Compound; Symmetry; Method; Static dielectric constant
Gd7LaO12; P21/c; ML-r2SCAN and HSE06; 17.0
Cu₂NiO₅Si; C2/m; ML-r2SCAN+U and HSE06; 7.5
Al₁₄O₃₆W₅; C2; ML-DFT (r2SCAN); 13.9
RbNd(SeO4)2; I-4; ML-DFT (r2SCAN); 9.3
magnesium tungstate (MgWO₄); C2/c; ML-hybrid DFT (HSE06); 11.6
Ag₃F₃₈Pd₂Sr₁₂; P-1; ML-DFT (r2SCAN); 8.7
KLa2NbO6; C2/m; ML-DFT (r2SCAN); 15.4
Mn₃O₉Sr₄; P321; ML-r2SCAN+U, with PBEsol+U's ε∞; 17.6
MoO₄Sn; Ama2; ML-r2SCANh; 35.9
Mg3In2F8; C2/m; ML-r2SCAN+U+rVV10 and HSE06; 7.9
BCoGaLaO₆; P-1; ML-r2SCAN+U; 15.2
BaCaNb4O12; P21/m; ML-r2SCAN+U, with HSE06's ε∞; 55.5
In2Te2Se; P2; ML-DFT (r2SCAN); 11.7
HgIn2Te4; P-3; ML-r2SCAN+rVV10 and PBEsol+U; 15.9
CuHO₄SiTl; P2₁; ML-DFT (r2SCAN); 12.1
CsTh2As3; P-6m2; ML-r2SCAN and r2SCAN+rVV10; 20.8
C₂CaO₅; C2/c; ML-hybrid DFT (HSE06); 5.43
Cu₅O₁₀PV; P-1; ML-r2SCAN+U, with HSE06's ε∞; 10.4
AlCuInRhS₄; P-1; ML-r2SCAN and r2SCAN+rVV10; 16.6
AlCoO₃; C2/m; ML-hybrid DFT (HSE06); 8.3
silver tantalate (AgTaO₃); Fd-3m; ML-DFT (r2SCAN); 128
Mg₃NaTe₄Tl; I4; ML-r2SCAN+rVV10; 17.2
Ca₂N₂Zn; I4/mmm; ML-DFT (r2SCAN); 14.1
CsAg3Te3; C2/m; ML-r2SCANh; 13.4
Ba₂GeP₂; P2₁/c; ML-DFT (r2SCAN); 17.2
Ag₃Al₄BiO₁₂; Im-3; ML-r2SCAN and HSE06; 20.8
Ca₃Se₄Sn; Cmmm; ML-r2SCAN and r2SCAN+rVV10; 26.4
Bi₆IrO₁₂; R-3; ML-r2SCANh; 40.9
CdO₅Sn₂; P2₁/c; ML-DFT (r2SCAN); 14.8
Ba₉Ca₁₂O₃₃Y₈; C2; ML-r2SCANh; 20.6
Bi₂CaTe₄; R-3m; ML-r2SCAN and r2SCAN+rVV10; 35.7
KNaSe₂; P-42₁m; ML-r2SCAN and r2SCAN+rVV10; 7.5